Within ML-r2SCAN on a learned potential's paths, vacancy-mediated Ni self-diffusion in GeNiTi (space group #216) (ion charge: 2, path: the easiest) is found to have an E_mig of 2.08 eV.